| crystal | space group | system | theory | remark | result |
|---|---|---|---|---|---|
| HfTiFe₂Ir₂Ga₂ | No. 115 | - | ML-r2SCAN | without LO-TO splitting | maximum zone-center phonon frequency (no LO-TO splitting) 274 1/cm |
| junction between AlP and InAs₁₋ₓPₓ (x = 0.8125) on a (110) InP substrate | - | - | ML-HSE06 with spin–orbit coupling | this method failed a lab check | conduction band offset of InAs₀.₁₈₇₅P₀.₈₁₂₅ with respect to AlP -0.1 eV |
| junction between PbSnO₃ and KTaₓNb₁₋ₓO₃ (x = 0.25) on a (001) BaSnO₃ substrate | - | - | an ML model of a dielectric-dependent hybrid with spin–orbit coupling | this method failed a lab check | valence band offset of PbSnO₃ with respect to KTa₀.₂₅Nb₀.₇₅O₃ 0.2 eV |
| cubic Pt(111)/hexagonal GaS(0001) junction | - | - | ML-r²SCAN+rVV10 | this method failed a lab check | interfacial work of separation 0.8 J/m^2 |
| film of Ni₃Si on AlGaN₂(0001) | - | - | ML-r²SCAN with HSE06 band edges | this method failed a lab check | barrier height ΦBn 2.2 eV |
| GeSi2O6 | C2/c | Fe on Ge's site | ML-r²SCAN with HSE06 band edges | further charges may be stable | E(0/-1) - E_VBM 3.1 eV |
| MgSc₂O₄ | No. 2 | - | ML-r²SCAN+U | - | electron effective mass 1.5 m_0 |
| junction between InₓAl₁₋ₓN (x = 0.3125) and InₓAl₁₋ₓN (x = 0.375) on a (0001) GaN substrate | - | - | ML-HSE06 with spin–orbit coupling | this method failed a lab check | conduction band offset of In₀.₃₇₅Al₀.₆₂₅N with respect to In₀.₃₁₂₅Al₀.₆₈₇₅N -0.2 eV |
| a-SiO₂ covered by Sn₃Hf | - | - | ML-r2SCAN | a learned potential made the glass; this method failed a lab check | effective work function (EWF) 4.3 eV |
| Rb₃LaGdSc₄Tl₃S₁₂(101) | No. 15 | - | ML-r2SCAN | - | VBM depth below vacuum 4.7 eV |
| amorphous Ag57In24Si13Zn6 oxide | - | - | ML-r²SCAN+rVV10 | a learned potential made the glass | formation energy -1.4 eV/atom |
| Sr₅(BO₃)₃F | No. 20 | - | ML-r2SCAN | - | static dielectric constant 10 |